crystal & symmetry & case & method & remark & result \\
\hline
ordered Mg0.2Cd0.8S & R3m & point defect v_Mg, in the growth that favours it most & ML-r2SCAN+rVV10 with HSE06 band edges & further charges may be stable & formation energy with the Fermi level at midgap 2.08 eV \\
MgTl6Hg5Te3S12 & I-4 & - & ML-r²SCAN & - & estimated bandgap energy 0.53 eV \\
Pnma Ca2Sn(100) on P42/mnm TiO2(110) & - & - & ML-r2SCAN+rVV10 with HSE06 band edges & - & Ev(Ca2Sn) - Ev(TiO2) 3.28 eV \\
NiSi2(110)–1L-arsenene interface & - & - & ML-r2SCAN+rVV10 with HSE06 band edges & this method failed a lab check & n-type SBH 0.68 eV \\
Sr0.5Ba0.5TiO3/PbSn0.75Hf0.25O3 heterojunction, (001) orientation, at the in-plane lattice constant of Ba0.5Sr0.5TiO3 & - & - & an ML model of a dielectric-dependent hybrid+SOC & this method failed a lab check & Ev(Ba0.5Sr0.5TiO3) - Ev(PbHf0.25Sn0.75O3) -0.29 eV \\
PtGeSe & Pca21 & point defect N_Se & ML-r2SCAN with HSE06 band edges & further charges may be stable & E(+/0) - E_VBM 0.11 eV \\
Y4Ag2Zn5 & P2/m & - & ML-r²SCAN & - & estimated bandgap energy 0.00 eV \\
SrGdMnRhO6 & Pc & - & ML-r²SCAN & - & shear modulus G 80 GPa \\
Rb3ScSb2Te6 & C2/m & - & ML-r²SCAN & - & static dielectric constant 40.5 \\
CdZnGe2P4 & I-4 & point defect Ga_Cd, in the growth that favours it most & ML-r2SCAN with HSE06 band edges & further charges may be stable & formation energy with the Fermi level at midgap 0.26 eV \\
Y5Pd2Te2 & Cmce & - & ML-r2SCAN+rVV10 & - & Drude plasma frequency 1.77 eV \\
CoAl(110)/LiTaO3(11−20) interface & - & - & ML-r2SCAN+rVV10 & this method failed a lab check & W_sep 1.56 J m-2 \\
Rh(111) on N-ended Ta2N(11−21) (ε-Fe2N structure) & - & - & ML-r2SCAN+rVV10 & this method failed a lab check & W_sep 3.44 J m-2 \\
PbSnO3/BaGe0.5Sn0.5O3 heterojunction, (001) orientation, at the in-plane lattice constant of SrTiO3 & - & - & an ML model of a dielectric-dependent hybrid+SOC & this method failed a lab check & Ev(PbSnO3) - Ev(BaSn0.5Ge0.5O3) 0.72 eV \\
Sr2ZnSbP & P21/m & - & ML-r2SCAN and r2SCAN+rVV10 & - & high-frequency relative permittivity 8.7 \\
wurtzite-derived Mg2PN3(100) with a tetragonal MgF2(100) overlayer & - & - & ML-r2SCAN+rVV10 with HSE06 band edges & - & Ev(MgF2) - Ev(Mg2PN3) -5.28 eV \\